Properties predicted by machine learning for materials that may not exist

Sc2Au7 (Cmcm) | ML-r2SCAN | LSPR quality factor −ε′/ε″ (λ = 633 nm): 0.27
La2ScAg3Al4 (P-4m2) | ML-r2SCAN | LSPR quality factor −ε′/ε″ (λ = 633 nm): 0.22
Ti3Al2 (P42/mnm) | ML-r2SCAN | LSPR quality factor −ε′/ε″ (λ = 633 nm): 0.03
Sr2PdRh4Sn3 (P-4m2) | ML-r2SCAN | LSPR quality factor −ε′/ε″ (λ = 633 nm): 0.24
Sc4IrPt2 (R-3m) | ML-r2SCAN | LSPR quality factor −ε′/ε″ (λ = 633 nm): 0.17
Sr13Si2Bi2Pd6 (Pmn21) | ML-r²SCAN+rVV10 | LSPR quality factor −ε′/ε″ (λ = 633 nm): 0.01
BaAuPd2Al (Imm2) | ML-r2SCAN | LSPR quality factor −ε′/ε″ (λ = 633 nm): 0.41
Y2Sb (I4/mmm) | ML-r2SCAN | LSPR quality factor −ε′/ε″ (λ = 633 nm): 0.01
Ag6Au2Al (C2/m) | ML-r2SCAN | LSPR quality factor −ε′/ε″ (λ = 633 nm): 2.18
RhScTa (Pm) | ML-r2SCAN | LSPR quality factor −ε′/ε″ (λ = 633 nm): 0.05
NbCoCu6 (Pmmn) | ML-r2SCAN | LSPR quality factor −ε′/ε″ (λ = 633 nm): 0.12
Au5In2Al (P1) | ML-r2SCAN | LSPR quality factor −ε′/ε″ (λ = 633 nm): 1.11
Zn2IrPd2Rh (Cmme) | ML-r2SCAN | LSPR quality factor −ε′/ε″ (λ = 633 nm): 0.50
CaLaMg2Au4 (R-3m) | ML-r2SCAN | LSPR quality factor −ε′/ε″ (λ = 633 nm): 0.91
Co3Ir4Sb (P4/mmm) | ML-r2SCAN | LSPR quality factor −ε′/ε″ (λ = 633 nm): 0.14
Mg5Rh4Au (P42/m) | ML-r2SCAN | LSPR quality factor −ε′/ε″ (λ = 633 nm): 0.58
NbRhS4 (P-6m2) | ML-r2SCAN | LSPR quality factor −ε′/ε″ (λ = 633 nm): 0.02
Co6ZnAl5 (Cmmm) | ML-r2SCAN | LSPR quality factor −ε′/ε″ (λ = 633 nm): 0.07
LaEr4S5 (Immm) | ML-r2SCAN | LSPR quality factor −ε′/ε″ (λ = 633 nm): 3.50
ZrCoAl (Pnma) | ML-r2SCAN | LSPR quality factor −ε′/ε″ (λ = 633 nm): 0.04
Ca8Mg3Sn2Rh3 (R-3m) | ML-r2SCAN | LSPR quality factor −ε′/ε″ (λ = 633 nm): 0.27
La2FeCuGeIrPt2 (Pmn21) | ML-r2SCAN | LSPR quality factor −ε′/ε″ (λ = 633 nm): 0.02
Y2Ga3Au2 (Cmmm) | ML-r2SCAN | LSPR quality factor −ε′/ε″ (λ = 633 nm): 0.18
Mg6Zn11Cu10Ag3 (P-6) | ML-r2SCAN | LSPR quality factor −ε′/ε″ (λ = 633 nm): 1.40
Mg3Rh2ScCa3 (R-3) | ML-r2SCAN | LSPR quality factor −ε′/ε″ (λ = 633 nm): 0.45
ZrNi2Be2 (I4/mmm) | ML-r2SCAN | LSPR quality factor −ε′/ε″ (λ = 633 nm): 0.47
PdRh6Au (P-6m2) | ML-r2SCAN | LSPR quality factor −ε′/ε″ (λ = 633 nm): 1.00
ScW2Mg (R3) | ML-r2SCAN | LSPR quality factor −ε′/ε″ (λ = 633 nm): 0.07
Ca3Zn3Hf (C2/m) | ML-r2SCAN | LSPR quality factor −ε′/ε″ (λ = 633 nm): 0.54
ScCo7Ga16 (P1) | ML-r2SCAN | LSPR quality factor −ε′/ε″ (λ = 633 nm): 0.00
Ba5Sr2Ca3Zn2In5Sn3 (F-43m) | ML-r2SCAN | LSPR quality factor −ε′/ε″ (λ = 633 nm): 0.20
Co8Ge2S (C2/m) | ML-r2SCAN | LSPR quality factor −ε′/ε″ (λ = 633 nm): 0.12